Machine-learning estimates for possibly hypothetical materials

We ran ML-r2SCAN+rVV10 on S15H16N2O2 (P-1) and found that its estimated band gap E_g is 2.8 eV.